A fitted model's guesses for possibly hypothetical materials (not calculations).

[ML-DFT (r2SCAN)] TiBe₂Au₂ (C2/m): width of hyperbolic range = 0.000 eV
[ML-r2SCAN+U and HSE06] Sr₃Y₃SbSi₂O₁₄ (P321): largest shear d = 16.0 pC/N
[ML-DFT (r2SCAN)] Hg₃TiTe₆ (R3), T/K = 300: heat capacity weighted anharmonic linewidth percent of frequency = 7.19
[ML-r2SCAN + SOC] Cl₂Cd(CO₃)₂ (R-3m): conduction spin splitting coefficient α = 0.0000 eV Å
[ML-DFT (r2SCAN)] MnRh₄ (I4/m): lead of parallel spins over the best other order = -74 meV per magnetic atom
[ML-r2SCAN shifted to the HSE06 gap] MgCo(TeO₃)₂ (Pmm2): efficiency of an ideal solar cell 0.5 μm thick by direct absorption = 0.4 %
[ML-r2SCAN+rVV10 with HSE06 band edges] Ag₂O(100)/Sm₂O₂S(0001) heterointerface (remark: 4f levels left out): conduction offset (film less substrate) = -2.81 eV
[ML-r2SCAN+rVV10] divanadium pentoxide (P321): predicted band gap with spin-orbit coupling = 2.19 eV
[ML-DFT (r2SCAN)] Sc₈Co₂Al (C2/m): absorption of a small sphere in water (400 to 700 nm) = 15.7 μm²/μm³
[ML-DFT (r2SCAN)] Y₂Sc₄Si₆O₂₁ (P2₁/c): cohesive energy = 6.86 eV/atom
[ML-DFT (r2SCAN)] LiPO₃NH₃ (R3): vibrational free energy (600 K) = 106 meV/atom
[ML-r2SCAN and PBEsol+U] BaCa₂O₃ (Pm): size of hydrostatic d = 3.32 pC/N
[ML-DFT (r2SCAN)] V₃Cr₂Co (P-3m1): states at the Fermi level = 0.516 per eV per atom
[ML-r2SCAN+rVV10 shifted to the HSE06 gap] Mo₃Se₂S₄ (I4/mmm): refractive index at 589 nm = 4.41
[ML-hybrid DFT (HSE06)] C₁₆H₁₁Se₂OP (P-1): predicted least direct gap = 3.47 eV
[ML-r2SCAN + SOC] B₁₂H₁₈Cl₄Li₄Zn (P-1): valence spin splitting coefficient α = 0.0000 eV Å
[ML-DFT (r2SCAN)] LiMgMoF6 (C2/c): distance to the next valence band of its spin = 0.002 eV
[ML-DFT (r2SCAN)] LaNiBi (F-43m): largest longitudinal g = 24 mV m/N
[ML-DFT (r2SCAN)] RhInO₃ (R-3c), T/K = 300: lattice thermal conductivity (c) = 12.0 W/(m K)
[ML-DFT (r2SCAN)] HfPd₃Ag₂ (Cmmm): Debye temperature = 288 K
[ML-r2SCAN+rVV10] MgIn2SnAs4 (P3m1), (0001) surface: tensile surface stress averaged over directions = 0.28 N/m
[ML-r2SCAN+rVV10] calcium monoselenide (Fm-3m), T/K = 300: tunnelling percent of conductivity = 0.1
[ML-DFT (r2SCAN)] NaCu(SeO₄)₂ (P-1), T/K = 300: heat capacity weighted anharmonic linewidth percent of frequency = 4.74
[ML-r2SCAN+rVV10] K₅Sn₃As₃Xe (F-43m): distance to the next conduction band = 0.21 eV